These calculated values have been blurred a little, so none is exact.

When In substituting for Si in plane 2 (site 2, 4 Si neighbors) at the a-Ti0.33Si0.67/Si interface, sample 4 is treated with approximate r²SCAN (Ansatz, on VASP's structure, k points: 4, spin orbit: False), the segregation energy with respect to a bulk site is about -0.81 eV.
The short answer is that the approximate r²SCAN (VASP, relaxed) segregation energy with respect to a bulk site for B for Si in plane 5 (site 1, with 4 Si as neighbours) at a contact of amorphous Ti0.50Si0.50 on Si, sample 10 is -0.44 eV.
The segregation energy with respect to a bulk site that approximate HSE06 + spin-orbit coupling assigns to Se for Si in plane 4 (site 1, with 1 Ge and 3 Si as neighbours) at a contact of amorphous Ti0.33(Si,Ge)0.67 on Si0.5Ge0.5, sample 4 is -0.4 eV.
Note that the approximate HSE06 (VASP, unrelaxed, k points: 2) segregation energy with respect to a bulk site for P for Si in plane 1 (site 1, with 2 Ge and 2 Si as neighbours) at a contact of amorphous Ti0.33(Si,Ge)0.67 on Si0.5Ge0.5, sample 2 is -0.6 eV.
For the segregation energy with respect to a bulk site of the aluminum dopant at void site 1, surrounded by 2 Ti and 6 Si atoms, in an amorphous Ti0.50Si0.50 contact layer on silicon (wide sample 3), approximate HSE06 (VASP, unrelaxed, k points: 2) yields 0.5 eV.
The table lists the approximate HSE06 + spin-orbit coupling segregation energy with respect to a bulk site for P substituting for Si in plane 3 (site 1, 4 Si neighbors) at the a-Ti0.33Si0.67/Si interface, sample 3 as about -0.7 eV.
As for B substituting for Ge in plane 2 (site 2, 4 Ge neighbors) at the a-Ti0.50Ge0.50/Ge interface, sample 1, the segregation energy with respect to a bulk site with approximate HSE06 (Ansatz, unrelaxed, k points: 2) comes out at about 0.11 eV.
Applied to S substituting for Si on the film side of the interface between Si and amorphous Ti0.50Si0.50 (sample 3, site 3, coordinated by 5 Ti and 2 Si), approximate r²SCAN (VASP, relaxed) gives the segregation energy with respect to a bulk site as -2.68 eV.
Property: segregation energy with respect to a bulk site; system: Ga for Ge in plane 1 (site 3, with 1 Ti, 2 Ge and 1 Si as neighbours) at a contact of amorphous Ti0.33(Si,Ge)0.67 on Si0.5Ge0.5, sample 2; approximate HSE06 (Ansatz, unrelaxed, k points: 2) value: about -0.20 eV.
Based on approximate HSE06 + spin-orbit coupling, the segregation energy with respect to a bulk site for In substituting for Ge in plane 1 at the interface of amorphous Ti0.33(Si,Ge)0.67 on Si0.5Ge0.5 (site 3, with 2 Ti, 1 Ge and 2 Si neighbors, sample 3) is estimated at -1.2 eV.
In the approximate r²SCAN (VASP, relaxed) description of Sn substituting for Si in plane 3 (site 1, 4 Si neighbors) at the a-Ti0.50Si0.50/Si interface, wide sample 7, the segregation energy with respect to a bulk site is about 0.24 eV.
